FeSb$_{2}$ [No. 58], T = 300 K | ML-r2SCAN meta-GGA | k$_{L}$ (no isotope scattering) 17.6 W m⁻¹ K⁻¹
Hf$_{3}$Ti$_{7}$Ge$_{14}$Se$_{24}$S$_{24}$ [No. 100] | ML-r2SCANh | formation energy per atom -0.84 eV per atom
Cu(111) coating on CeO$_{2}$(111) | ML-r2SCAN+rVV10 (remark: this method failed a lab check) | separation work 1.27 J m⁻²
monolayer HfS2 on Mo(110) | ML-r2SCAN+rVV10 | energy per unit area to separate the interface into unrelaxed slabs 2.07 J m⁻²
YV$_{5}$ [No. 189] | ML-r2SCAN meta-GGA | plasma frequency ω$_{p}$ 2.19 eV
RaFeO$_{2}$ (0001) surface [No. 152] | ML-r2SCAN meta-GGA | DFT-r2SCAN adsorption energy of atomic sulfur -1.89 eV
La$_{2}$Pd$_{6}$Sb [No. 166] | ML-r2SCAN meta-GGA | plasma frequency ω$_{p}$ 3.21 eV
Ce$_{7}$Zn$_{3}$As$_{14}$Pd$_{21}$Au$_{4}$ [No. 160] | ML-r2SCAN meta-GGA | bulk modulus B 120 GPa